Estimates, from a fitted model

For each compound: ML-estimated total thermal conductivity [W m⁻¹ K⁻¹]; ML-estimated volume per atom [Å³ per atom]; ML-estimated melting point T_m [kelvin]; ML-estimated elastic modulus E [gigapascals]; ML-estimated bulk modulus B [GPa]
ordered La2Te1.5S1.5: 1.33, 29.0, 1863, 73, 61
Zn0.5Mg0.5Se (F-43m): 5.5, 24.3, 1546, 57, 57
Ho6FeP2: 1.62, 23.5, 1656, 107, 74
RbTmMgSe3: 1.36, 28.5, 1508, 46.0, 30.3
fluorine: 2.33, 15.15, 78.0, 8.9, 4.01
Ti11.52Si0.48H2O25: 3.05, 11.61, 1641, 172, 157
Cd2DyNbO6: 1.87, 13.02, 1909, 160, 148
manganese tetrachloride: 1.53, 24.6, 412, 19.7, 12.5
Sm4Eu6Ti4O23: 2.73, 13.31, 2266, 195, 156
K3Li0.95Ag0.05As4Se8: 0.77, 28.2, 708, 24.0, 17.9
Ca1.004Mg0.9034Zn0.0786Fe0.011Mn0.003C2O6: 5.2, 10.63, 1292, 117, 99
Cu0.144Ag0.006Bi2Se3: 0.67, 28.2, 956, 44.1, 39.6
Al6ZnPd2Se12: 2.26, 23.7, 1400, 58, 43.1
SmCoGa2: 8.8, 18.31, 1309, 117, 92
Pt3S2: 22.7, 16.74, 1460, 129, 163
HoAl10Ti2: 28.7, 16.87, 1609, 181, 97